formula, theory, remark, result
"a-Si–Sr–La–O–N (26.7 at.% Si, 7.3 at.% Sr, 6.5 at.% La, 38.1 at.% O and 21.5 at.% N)", ML-r2SCAN, a learned potential made the glass, estimated band gap including tail states 3.3 eV
amorphous Ge60Al35La5 oxide, ML-r2SCAN, a learned potential made the glass, estimated band gap including tail states 3.7 eV
"a-La–Sc–Si–Mg–O–N (16.1 at.% La, 14.8 at.% Sc, 9.1 at.% Si, 3.5 at.% Mg, 34 at.% O and 22.6 at.% N)", ML-HSE06, a learned potential made the glass, estimated band gap including tail states 3.5 eV
"a-Si–Al–Y–O–N (27.3 at.% Si, 6.6 at.% Al, 5.1 at.% Y, 38.4 at.% O and 22.6 at.% N)", ML-r2SCAN, a learned potential made the glass, estimated band gap including tail states 3.5 eV
"a-Ge–Ta–O (29.5 at.% Ge, 3.3 at.% Ta and 67.2 at.% O)", ML-r2SCAN, a learned potential made the glass, estimated band gap including tail states 3.9 eV
"a-Si–Mg–O–N (29.7 at.% Si, 7.9 at.% Mg, 52.4 at.% O and 10 at.% N)", ML-HSE06, a learned potential made the glass, estimated band gap including tail states 4.8 eV
amorphous Sb67La27Al6 oxide, ML-HSE06, a learned potential made the glass, estimated band gap including tail states 4.0 eV
"a-Si–Y–Sc–O (18.2 at.% Si, 12.4 at.% Y, 5.8 at.% Sc and 63.6 at.% O)", ML-HSE06, a learned potential made the glass, estimated band gap including tail states 5.7 eV
"a-Si–Ti–Al–O (26.1 at.% Si, 4.7 at.% Ti, 3 at.% Al and 66.2 at.% O)", ML-r2SCAN, a learned potential made the glass, estimated band gap including tail states 3.4 eV
a-AsTe (atomic ratio As:Te = 33:67), ML-HSE06, a learned potential made the glass, estimated energy gap excluding band tails 1.3 eV
a-SiAsS (atomic ratio Si:As:S = 27:27:46), ML-HSE06, a learned potential made the glass, estimated energy gap excluding band tails 2.9 eV
"a-Si–Al–Y–O–N (26.5 at.% Si, 9.7 at.% Al, 2.7 at.% Y, 39.7 at.% O and 21.4 at.% N)", ML-HSE06, a learned potential made the glass, estimated band gap including tail states 4.5 eV
a-GaGeSe (atomic ratio Ga:Ge:Se = 59:6:35), ML-r2SCAN+D3, a learned potential made the glass, estimated energy gap excluding band tails 1.7 eV
amorphous Te10Ga14Sb6Se70, ML-HSE06, a learned potential made the glass, estimated energy gap excluding band tails 1.6 eV
"a-Ta–Ge–Mg–O (14.2 at.% Ta, 12.9 at.% Ge, 5.9 at.% Mg and 67.1 at.% O)", ML-r2SCAN, a learned potential made the glass, estimated band gap including tail states 3.8 eV
a-SiSbTeSe (atomic ratio Si:Sb:Te:Se = 12:21:11:56), ML-r2SCAN+D3, a learned potential made the glass, estimated energy gap excluding band tails 1.7 eV
amorphous Se82Ti11Al7 oxynitride with 33% N, ML-HSE06, a learned potential made the glass, estimated band gap including tail states 3.0 eV
amorphous Sb22Ga15Ge7Te51Se5, ML-r2SCAN+D3, a learned potential made the glass, estimated energy gap excluding band tails 1.1 eV
"a-Si–Sc–Al–O (19.8 at.% Si, 10.5 at.% Sc, 5.8 at.% Al and 64 at.% O)", ML-HSE06, a learned potential made the glass, estimated band gap including tail states 5.6 eV
"a-Sc–La–Y–O–N (19.6 at.% Sc, 14 at.% La, 8.9 at.% Y, 44.8 at.% O and 12.6 at.% N)", ML-HSE06, a learned potential made the glass, estimated band gap including tail states 3.6 eV
a-AsTeSe (atomic ratio As:Te:Se = 16:80:4), ML-r2SCAN+D3, a learned potential made the glass, estimated energy gap excluding band tails 0.9 eV
"a-Al–Si–Ti–O (21.4 at.% Al, 14.4 at.% Si, 1.1 at.% Ti and 63.1 at.% O)", ML-HSE06, a learned potential made the glass, estimated band gap including tail states 4.8 eV
"a-Ti–Si–Y–O (17 at.% Ti, 12.6 at.% Si, 4.4 at.% Y and 65.9 at.% O)", ML-HSE06, a learned potential made the glass, estimated band gap including tail states 4.3 eV
"a-Al–Ta–La–O (23.1 at.% Al, 9.7 at.% Ta, 3.2 at.% La and 63.9 at.% O)", ML-HSE06, a learned potential made the glass, estimated band gap including tail states 5.1 eV